According to ML-DFT-HSE06, ScTaO4 (scandium tantalate) in P2/c has a low-frequency dielectric constant of 20.5.